Approximate values from a learned model.

When Mg4SnSe6 (110) (space group Cc) is calculated with ML-r2SCAN+rVV10, the E_vac − E_VBM is 6.10 eV.
We ran ML-DFT-r2SCAN on RbNbN2 (001) (space group I-42d) and found that its E_vac − E_VBM is 3.01 eV.
We ran ML-DFT-r2SCAN on the (201) surface of Fr2O (space group Pnma) and found that its E_vac − E_VBM is 1.80 eV.
When Nd4ZnO4TeSe2 (001) (space group I-4m2) is calculated with ML-DFT-r2SCAN (remark: 4f levels left out), the E_vac − E_VBM is 6.04 eV.
We ran ML-r2SCAN+rVV10 on the (10-14) surface of NaScTe2 (space group R-3m) and found that its E_vac − E_VBM is 4.96 eV.
We ran ML-r2SCAN+rVV10 on the (012) surface of Na3BSe3 (space group P21/m) and found that its E_vac − E_VBM is 4.68 eV.
When the (001) surface of MgMn5Br12 (space group C2/m) is calculated with ML-r2SCAN+rVV10, the E_vac − E_VBM is 6.64 eV.
We ran ML-DFT-r2SCAN on Y4Ti3O12 (0001) (space group R-3) and found that its E_vac − E_VBM is 6.10 eV.
When NaNiVO4 (0001) (space group R-3) is calculated with ML-r2SCAN+U, the E_vac − E_VBM is 5.66 eV.
When GeTi2O6 (101) (space group C2/c) is calculated with ML-DFT-r2SCAN, the E_vac − E_VBM is 8.04 eV.
We ran ML-DFT-r2SCAN on Sc17RuTaMo2O36 (2-15) (space group P1) and found that its E_vac − E_VBM is 5.16 eV.
We ran ML-r2SCAN+U on the (11-20) surface of Li2Zr3Ir2C3O16 (space group P63mc) and found that its E_vac − E_VBM is 5.64 eV.
When Sc2Cu2O7 (010) (space group C2/m) is calculated with ML-DFT-r2SCAN, the E_vac − E_VBM is 6.19 eV.
When the (1-10) surface of Rb4CeSe3S4 (space group P-1) is calculated with ML-r2SCAN+rVV10, the E_vac − E_VBM is 4.06 eV.
We ran ML-r2SCAN+rVV10 on the (110) surface of AlHSiO4 (space group C2/c) and found that its E_vac − E_VBM is 7.45 eV.
When Rb2Se2O7 (001) (space group P2_1) is calculated with ML-DFT-r2SCAN, the E_vac − E_VBM is 7.05 eV.
We ran ML-r2SCAN+rVV10 on Ti2MnO6 (10-11) (space group P-31m) and found that its E_vac − E_VBM is 7.30 eV.
When NiTeO4 (011) (space group P2_1/c) is calculated with ML-r2SCAN+U, the E_vac − E_VBM is 7.67 eV.
We ran ML-r2SCAN+U on Ti4Ni4Ge3PtO20 (001) (space group P-1) and found that its E_vac − E_VBM is 6.51 eV.
When sodium tetrachlorocobaltate (110) (space group Pbam) is calculated with ML-DFT-r2SCAN, the E_vac − E_VBM is 5.91 eV.
We ran ML-r2SCAN+rVV10 on Li2HgSiN4 (001) (space group I-42m) and found that its E_vac − E_VBM is 4.10 eV.
We ran ML-DFT-r2SCAN on CaLi2Se2 (10-11) (space group P-3m1) and found that its E_vac − E_VBM is 4.82 eV.
We ran ML-DFT-r2SCAN on lithium aluminum selenide (001) (space group P-4m2) and found that its E_vac − E_VBM is 4.33 eV.
When cobalt orthosilicate (11-20) (space group R3m) is calculated with ML-DFT-r2SCAN, the E_vac − E_VBM is 5.33 eV.
When Ag3CuS2 (-111) (space group P1) is calculated with ML-DFT-r2SCAN, the E_vac − E_VBM is 5.48 eV.
When the (010) surface of BaNiOSe (space group Cmcm) is calculated with ML-DFT-r2SCAN, the E_vac − E_VBM is 4.22 eV.
We ran ML-DFT-r2SCAN on Dy4TaV3O16 (20-1) (space group P1) (remark: 4f levels left out) and found that its E_vac − E_VBM is 7.34 eV.
We ran ML-DFT-r2SCAN on AgRhO2 (01-12) (space group R-3m) and found that its E_vac − E_VBM is 4.71 eV.
We ran ML-DFT-r2SCAN on NaScZn2O4 (110) (space group I-42m) and found that its E_vac − E_VBM is 5.32 eV.
When Na2CuN (100) (space group Cmmm) is calculated with ML-DFT-r2SCAN, the E_vac − E_VBM is 2.29 eV.
We ran ML-DFT-r2SCAN on barium telluride (100) (space group Fm-3m) and found that its E_vac − E_VBM is 4.53 eV.
We ran ML-DFT-r2SCAN on the (100) surface of ScW2N5 (space group P21/c) and found that its E_vac − E_VBM is 6.09 eV.